Calculated results with some random noise added

1. alpha-Al$_{2}$O$_{3}$, vacancy–hafnium complex (Vac$_\text{O}$–Hf$_\text{Al}$): approximate HSE06 binding energy E$_{b}$ (energy released on pairing) for Hf$_\text{Al}^{•}$ + Vac$_\text{O}^{••}$ ⇌ (Hf$_\text{Al}$-Vac$_\text{O}$)$^{•••}$ -0.84 eV
2. monoclinic HfO$_{2}$, vacancy–niobium complex (Vac$_\text{O}$–Nb$_\text{Hf}$): approximate HSE06 binding energy E$_{b}$ (energy released on pairing) for Nb$_\text{Hf}$′ + Vac$_\text{O}^{×}$ ⇌ (Nb$_\text{Hf}$-Vac$_\text{O}$)′ 0.71 eV
3. Si, selenium–germanium complex (Se$_\text{Si}$–Ge$_\text{Si}$): approximate HSE06 binding energy E$_{b}$ (energy released on pairing) for neutral defects 0.48 eV
4. MgO (space group Fm-3m), Ga on Mg's site next to a vacancy of O: approximate HSE06 binding energy E$_{b}$ (energy released on pairing) for Ga$_\text{Mg}^{•}$ + Vac$_\text{O}^{••}$ ⇌ (Ga$_\text{Mg}$-Vac$_\text{O}$)$^{•••}$ -0.92 eV
5. 4H-SiC (space group P6$_{3}$mc), oxygen–arsenic complex (O$_\text{C}$–As$_\text{Si}$): approximate HSE06 binding energy E$_{b}$ (energy released on pairing) for As$_\text{Si}^{•}$ + O$_\text{C}^{×}$ ⇌ (As$_\text{Si}$-O$_\text{C}$)$^{•}$ 1.89 eV
6. m-ZrO$_{2}$, oxygen–tantalum complex (O$_\text{i}$–Ta$_\text{Zr}$): approximate HSE06 binding energy E$_{b}$ (energy released on pairing) for Ta$_\text{Zr}^{•}$ + O$_\text{i}^{•}$ ⇌ (Ta$_\text{Zr}$-O$_\text{i}$)$^{••}$ -0.56 eV
7. beta-Ga2O3 (space group C2/m), F on O's site next to Ge on Ga's site: approximate HSE06 binding energy E$_{b}$ (energy released on pairing) for Fermi level at the conduction band minimum 0.26 eV
8. α-quartz SiO$_{2}$ (space group P3$_{2}$21), magnesium–germanium complex (Mg$_\text{Si}$–Ge$_\text{Si}$): approximate HSE06 binding energy E$_{b}$ (energy released on pairing) for Ge$_\text{Si}^{×}$ + Mg$_\text{Si}$′ ⇌ (Ge$_\text{Si}$-Mg$_\text{Si}$)′ 0.02 eV
9. C-type Sc$_{2}$O$_{3}$, magnesium–magnesium complex (Mg$_\text{Sc}$–Mg$_\text{Sc}$): approximate HSE06 (remark: the host may rearrange around Mg_Sc–Mg_Sc(+2); the host may rearrange around Mg_Sc(+1)) binding energy E$_{b}$ (energy released on pairing) for Mg$_\text{Sc}^{•}$ + Mg$_\text{Sc}^{•}$ ⇌ (Mg$_\text{Sc}$-Mg$_\text{Sc}$)$^{••}$ 1.21 eV
10. cubic In$_{2}$O$_{3}$, vacancy–hafnium complex (Vac$_\text{In}$–Hf$_\text{In}$): approximate HSE06 binding energy E$_{b}$ (energy released on pairing) for Fermi level at the conduction band minimum 1.58 eV